A machine-learned model estimated all of the following values to approximate the stated functional; they are not calculations or measurements. Some random noise has been added.

For a system consisting of the defect in Si made by adding an interstitial W atom to a vacancy whose nearest neighbours include two Ga, the ML-estimated HSE06 incremental binding energy (separate cluster and interstitial minus the combined complex, all neutral) is 2.8 eV.
Our ML-estimated HSE06 estimate of the interstitial trapping energy for one S atom in an interstitial position bound to the dopant-decorated vacancy Al3V in Ge (remark: all defects neutral) is 5.6 eV.
Checked the ML-estimated HSE06 cumulative binding energy for a single Se2ZnV defect in germanium (remark: all defects neutral) and got about 5.6 eV.
Property: interstitial-to-cluster binding energy; system: the complex formed when an extra Mn atom between lattice sites joins the dopant-decorated vacancy N2V in Si (remark: all defects neutral); ML-estimated HSE06 value: 1.69 eV.
Method: ML-estimated HSE06; property: interstitial-to-cluster binding energy; structure: germanium containing a single Al interstitial attached to the dopant-decorated vacancy BV (remark: all defects neutral); value: 5.9 eV.
Based on ML-estimated HSE06, the binding energy (cost of moving the two defects far apart, all species neutral) for SiGe (F-43m) with the Cu_Ge substitutional defect sitting right next to the Mg_Si substitutional defect is estimated at 1.2 eV.
The value we adopt for the ML-estimated HSE06 binding energy (energy released when two neutral defects form a neutral pair) of the 1NN complex of In substituting for Ge with H on the Ge sublattice in SiGe is 0.8 eV.
Going by ML-estimated HSE06, the pairwise binding energy for one Ca atom in place of a host Ge atom and the W_Ge substitutional defect on neighbouring sites in germanium (remark: all defects neutral) should be 2.09 eV.
For reference, the ML-estimated HSE06 binding energy (separated minus paired, all defects neutral) for substitutional Ta on the Si site and F on the Si sublattice in adjacent positions in the SiGe, ordered as zinc blende (the real alloy is random) lattice is about 2.0 eV.
Property: incremental interstitial binding energy; system: a single Be2V defect in Si after capturing a single Al interstitial (remark: all defects neutral); ML-estimated HSE06 value: 4.3 eV.
This section concerns interstitial Na paired with Ba at a site normally held by Si at nearest-neighbour distance in SiGe, ordered as zinc blende (the real alloy is random), whose neutral complex binding energy in ML-estimated HSE06 is 1.78 eV.
Estimated pair dissociation energy (energy needed to split the neutral pair into isolated neutral defects) for one Mn atom in place of a host Ge atom as a nearest neighbour of Cr substituting for Ge in SiGe (F-43m) (ML-estimated HSE06): 0.66 eV.
With exchange and correlation described by ML-estimated HSE06, the binding energy (neutral pair relative to its separate neutral parts, positive if bound) for Re substituting for Si and a single Ag atom replacing Ge on neighbouring sites in SiGe (F-43m) is 0.9 eV.
